Machine-learning estimates for known or invented materials.

We ran ML-r2SCAN+rVV10 with HSE06 band edges on tin disulfide monolayer in contact with niobium diselenide (remark: this method failed a lab check) and found that its Schottky barrier Φ_n is 0.76 eV.

When GaZn2 [I4/mmm] is calculated with ML-r2SCAN meta-GGA, the mean linear CTE at room temperature is 24.8 ppm/K.

When a-Mg0.7Hf0.3O1.3 in contact with 4H-SiC is calculated with ML-r2SCAN with hybrid band edges (remark: a learned potential made the glass; this method failed a lab check), the conduction band offset (Mg0.7Hf0.3O1.3 minus 4H-SiC) is 0.35 eV.

We ran ML-r2SCAN meta-GGA on amorphous Ni84B16 oxide (remark: a learned potential made the glass) and found that its static relative permittivity is 10.8.